ML estimates for possibly hypothetical materials.

When a CuK3O2F2(103) slab (Immm, No. 71) is calculated with ML-r2SCAN+rVV10, the valence band maximum below the vacuum level is 3.63 eV.

When a HgMg8P6Se21(110) slab (Cmcm, No. 63) is calculated with ML-r2SCAN, the valence band maximum below the vacuum level is 5.70 eV.

When a Li3BH6(11-20) slab (R-3, No. 148) is calculated with ML-r2SCAN, the valence band maximum below the vacuum level is 5.35 eV.

When a ZrSrRbF7(010) slab (Cmcm, No. 63) is calculated with ML-r2SCAN+U+rVV10, the valence band maximum below the vacuum level is 7.69 eV.

When the (11-20) surface of Rb6AsHCl3F11 (R3m) is calculated with ML-r2SCAN+rVV10, the valence band maximum below the vacuum level is 5.83 eV.

When a FeMnBaF7(110) slab (C2/c, No. 15) is calculated with ML-r2SCAN+U+rVV10, the valence band maximum below the vacuum level is 6.05 eV.

We ran ML-r2SCAN+D4 on a HgAl2Be2Te4(0001) slab (P63/m, No. 176) and found that its valence band maximum below the vacuum level is 4.99 eV.

We ran ML-r2SCAN+rVV10 on an In4Na3KTe6(10-1) slab (C2/m, No. 12) and found that its valence band maximum below the vacuum level is 4.55 eV.